| crystal | symmetry | method | spin-splitting parameter α of the valence band [eV Å] |
|---|---|---|---|
| BaLu4O7 | C2/c | ML-r2SCAN + spin-orbit coupling | 0.0000 |
| Rb2FeSnCl6 | #148 | ML-r2SCAN + spin-orbit coupling | 0.0000 |
| Sr5CoAtH9 | #156 | ML-r2SCAN + spin-orbit coupling | 0.1113 |
| LiSrLaS3 | Pc | ML-r2SCAN + spin-orbit coupling | 0.0817 |
| C6H6HgClNO3 | P-1 | ML-r2SCAN + spin-orbit coupling | 0.0000 |
| Na2La2CeO6 | #12 | ML-r2SCAN + spin-orbit coupling | 0.0000 |
| Zn3MoO6 | #193 | ML-r2SCAN + spin-orbit coupling | 0.0000 |
| CaTi2O5 | #2 | ML-r2SCAN + spin-orbit coupling | 0.0000 |
| K2Cd2Mo3O12 | P21/c | ML-r2SCAN + spin-orbit coupling | 0.0000 |
| Lu6Zr4O17 | #13 | ML-r2SCAN + spin-orbit coupling | 0.0000 |
| C10H8PbF4O6 | #15 | ML-r2SCAN + spin-orbit coupling | 0.0000 |
| Ga2Te3 | C2/m | ML-r2SCAN + spin-orbit coupling | 0.0000 |
| Sr2LaAlTe5 | #120 | ML-r2SCAN + spin-orbit coupling | 0.1147 |
| ZnInBSe4 | I-4 | ML-r2SCAN + spin-orbit coupling | 0.0976 |
| Li5ScO4 | #61 | ML-r2SCAN + spin-orbit coupling | 0.0000 |
| C8H7N3 | #14 | ML-r2SCAN + spin-orbit coupling | 0.0000 |
| KNpTaO6 | #167 | ML-r2SCAN + spin-orbit coupling | 0.0000 |
| K8Sr8Y7ScCl48 | #163 | ML-r2SCAN + spin-orbit coupling | 0.0000 |
| CuInTiS3 | #63 | ML-r2SCAN + spin-orbit coupling | 0.0000 |
| Pb(SeH)I | C2/m | ML-r2SCAN + spin-orbit coupling | 0.0000 |
| Ba6Hf9Si2Sn2O30 | F-43m | ML-r2SCAN + spin-orbit coupling | 0.0776 |
| titanic sulfate | #12 | ML-r2SCAN + spin-orbit coupling | 0.0000 |
| RbBaSr6TaO10 | #71 | ML-r2SCAN + spin-orbit coupling | 0.0000 |
| C10H12EuN4O4 | #2 | ML-r2SCAN + spin-orbit coupling | 0.0000 |
| Hf3Zr3N8 | #2 | ML-r2SCAN + spin-orbit coupling | 0.0000 |
| GaTeF | #11 | ML-r2SCAN + spin-orbit coupling | 0.0000 |
| Sc3O3(PO4) | R3m | ML-r2SCAN + spin-orbit coupling | 0.0617 |
| Y4Po3O12 | #2 | ML-r2SCAN + spin-orbit coupling | 0.0000 |
| K4MgZnAs2H2 | #13 | ML-r2SCAN + spin-orbit coupling | 0.0000 |
| Ca11H14AuCl4NOS | P-1 | ML-r2SCAN + spin-orbit coupling | 0.0000 |
| SrMgNp2Sc2O12 | #163 | ML-r2SCAN + spin-orbit coupling | 0.0000 |
| C4H5O4NS | #2 | ML-r2SCAN + spin-orbit coupling | 0.0000 |